compound & symmetry & method & result \\
\hline
Ca$_2$LaPu$_5$Te$_8$ & C2/c & ML-r2SCAN+rVV10 & net spin moment 1.348 μ_B/atom \\
LaMgInTe$_4$ & I222 & ML-DD-r2SCANH with spin-orbit coupling & offset of the lowest direct gap above the band gap computed with DD-r²SCANH 0.185 eV \\